| Compound | Symmetry | System | Theory | Result |
|---|---|---|---|---|
| HgS₂Zn | No. 122 | - | ML-r2SCAN+rVV10 | mean atomic volume 22.2 Å³/atom |
| Ba₇Bi₂O₁₅SiTl₂ | No. 2 | - | ML-HSE06 | predicted lowest direct bandgap including spin-orbit interaction 2.76 eV |
| GeO₅Y₂ | No. 14 | at 300 K | ML-r²SCAN | polycrystalline lattice thermal conductivity (100 nm grain size) 2.41 W/(m·K) |
| Ca2Au4GaAl3 | P-4m2 | - | ML-r²SCAN | resistivity–mean free path product along the best axis 10.5 ×10⁻¹⁶ Ω m² |
| Ca₅Cr₆Si | No. 71 | - | ML-r²SCAN | bulk/shear modulus ratio 1.49 |
| Ni₄Rh₃ | No. 139 | - | ML-r²SCAN | site magnetic moment (max.) 1.05 μ_B |
| stibiocolumbite (NbO₄Sb) | - | - | ML-r²SCAN | total IR intensity 10914 km/mol |
| Fm-3m PrH₂(111) on top of F-43m InP(100) | - | - | ML-r2SCAN+rVV10 | closest atomic contact across the interface 2.43 Å |